All results below come from a machine-learned surrogate that estimates what the named method would give; none is a calculation or measurement. Some random noise has been added.

With the ML-predicted HSE06 functional, the pairing energy (neutral pair from neutral constituents, > 0 is attractive) for the Si(O)–Se(O) center in anatase (TiO2) works out to about -0.58 eV.
With ML-predicted HSE06, the E_b (energy cost of separating the pair) for neutral pair from neutral constituents for Ni_Ge-Cl_O in rutile germanium oxide is 3.5 eV.
The binding energy Eb (neutral pair from neutral constituents, isolated defects minus complex) for O-site C complexed with a W interstitial in sinoite (Si2N2O), according to ML-predicted HSE06, is 5.8 eV.
If ML-predicted HSE06 is used for a complex of a chromium-on-boron substitution and a carbon-on-nitrogen substitution in c-boron nitride, the resulting binding energy (positive if they attract) (between neutral defects) is about 1.3 eV.
At the ML-predicted HSE06 level, the pair binding energy (neutral pair from neutral constituents, energy released on pairing) for C on Te's site next to interstitial Na in zinc-blende CdTe (F-43m) is 1.73 eV.
As for the Si-Mn pair (Si(Ti)–Mnᵢ) in tetragonal strontium titanium trioxide (No. 140), the E_bind (positive = bound) for neutral pair from neutral constituents with ML-predicted HSE06 comes out at about 1.7 eV.
Note that the ML-predicted HSE06 association energy for neutral pair from neutral constituents (positive if bound) for a gallium–antimony divacancy (Vac_{Ga}–Vac_{Sb}) in gallium(III) antimonide is about 1.9 eV.
ML-predicted HSE06 | a complex of Hf occupying one Mo site and the Ta-on-Mo substitution at nearest-neighbour separation in single-layer MoS2 | binding energy (separated minus paired, all defects neutral) | 1.0 eV
